# Neural-network predictions for possibly hypothetical materials (not first-principles results)

Calculations on monolayer BiOBr on TiC(100) with ML-r²SCAN+rVV10 with HSE06 band edges (remark: this method failed a lab check) yield an electron Schottky barrier of -0.20 eV.
With ML-r²SCAN+rVV10, we obtain for ZnSnF4 (No. 2) a formation energy from the elements of -2.51 eV atom⁻¹.
With ML-r²SCAN+rVV10 with HSE06 band edges, we obtain for cubic SrHg(110)/sillenite-type Bi12SiO20(100) (remark: this method failed a lab check) an electron Schottky barrier of 0.45 eV.
With ML-r2SCAN, we obtain for the (111) PdO surface (No. 221) a surface energy of 1.20 J/m².
Calculations on CaTeO3 (No. 161) with ML-r2SCAN yield a hole effective mass of 3.6 m_e.
With ML-r2SCAN, we obtain for TlSr2SbO6 (No. 148) a formation energy from the elements of -2.13 eV atom⁻¹.
With ML-r²SCAN with HSE06 band edges, we obtain for a Pd/Si(110) stack, with interfacial P (remark: this method failed a lab check) an electron Schottky barrier of 0.49 eV.
With ML-r2SCAN, we obtain for CaMg2RuH8 (No. 164) an incompressibility of 61 GPa.
Calculations on Co4Mn9O26 (No. 158) with ML-r²SCAN+U yield an electron effective mass m* of 6.9 m_e.
Calculations on Fm-3m KBr(100) on R-3m Bi2Te2S(0001) with ML-r²SCAN+rVV10 with HSE06 band edges yield a hole barrier from KBr into Bi2Te2S of -1.39 eV.
With ML-r²SCAN+rVV10, we obtain for non-crystalline Ta-Ge-Ti-O (cation ratio Ta:Ge:Ti = 78:11:11) (remark: a learned potential made the glass) a mass density of 6.84 g/cm³.
Calculations on V2Ge2N (No. 194) with ML-PBEsol yield a bulk resistivity at room temperature of 26.1 μΩ·cm.
Calculations on rhombohedral TlSbTe2(0001) on top of cubic Ge(111) with ML-r²SCAN+rVV10 (remark: this method failed a lab check) yield a work of separation W_sep of 0.77 J/m².
Calculations on Nb2Ga2GeSi (No. 63) with ML-r2SCAN yield an incompressibility of 152 GPa.
With ML-HSE06, we obtain for AgAsWO6 (No. 62) a predicted band gap E_g of 3.01 eV.
With ML-r2SCAN, we obtain for crystalline HfWN2 deposited on SiO2 (remark: a learned potential made the glass) an unrelaxed interfacial separation energy per unit area of 0.70 J/m².
Calculations on magnesium dissolved at low concentration in Ti (No. 194) with ML-r2SCAN yield an enthalpy of solution from the pure element of 0.65 eV.
Calculations on an amorphous SiO2/HfO2 stack with an oxide layer whose cations are 75% niobium and 25% neodymium with ML-r2SCAN (remark: a learned potential made the glass; this method failed a lab check; the HfO2 is largely crystalline) yield a change in threshold voltage of -0.239 V.
With ML-r²SCAN+rVV10 with HSE06 band edges, we obtain for a tetragonal Zr3GeO8(001)/proustite Ag3AsS3(11-20) stack a hole barrier from Zr3GeO8 into Ag3AsS3 of -3.26 eV.
With ML-r2SCAN, we obtain for HfTa11In2C14Se16 (No. 123) a formation energy from the elements of -0.66 eV atom⁻¹.
Calculations on an ytterbium-for-magnesium substitution in ordered Mg0.8Zn0.2Te (No. 160) with ML-r²SCAN+rVV10 with HSE06 band edges (remark: further charges may be stable) yield an ε(0/+1) − E_v of 0.48 eV.
Calculations on La solute in Ni at 700 K with ML-r2SCAN yield a grain boundary segregation free energy of -2.20 eV.
With ML-HSE06, we obtain for the (001) MnIn2Np2S6 surface (No. 12) (from the bulk band edges) an IP of 4.70 eV.
Calculations on Ce3ScTeS7 (No. 173) (temperature: 300 K) with ML-r2SCAN yield a κ_lat without phonon-isotope scattering of 1.37 W/(m K).